Surrogate-model predictions

Q: What does surrogate r2SCAN+rVV10 give for cubic Pd (100) grown on orthorhombic Y4C5 (110)?
A: The W_sep is 3.37 J/m^2.

Q: What does surrogate r2SCAN+rVV10 give for Pm-3m YbIn(111) on Im-3m Mo(111)?
A: The W_sep is 2.96 J/m^2.

Q: What does surrogate r2SCAN+rVV10 give for I4/mcm Zr2Ni(110) on Fm-3m NaI(100) (remark: this method failed a lab check: work of separation)?
A: The W_sep is 0.82 J/m^2.

Q: What does surrogate r2SCAN+rVV10 give for hexagonal AlN (11-20) grown on tetragonal ZnGa2S4 (100)?
A: The W_sep is 0.58 J/m^2.

Task: estimate the surrogate r2SCAN+rVV10 result for rhombohedral CuRhO2 (10-11) grown on tetragonal Cu2S (101).
Answer: W_sep 1.42 J/m^2

Task: estimate the surrogate r2SCAN+rVV10 result for the interface between Re (0001) and Al-terminated Ti2AlN (0001) (remark: this method has passed no lab check, and failed one on pairs that react).
Answer: W_sep 3.98 J/m^2

Task: estimate the surrogate r2SCAN+rVV10 result for cubic YH2 (111) grown on hexagonal WC (11-20).
Answer: W_sep 2.56 J/m^2

Q: What does surrogate r2SCAN+rVV10 give for cubic Mg2Si (110) grown on cubic BeSe (110)?
A: The W_sep is 0.45 J/m^2.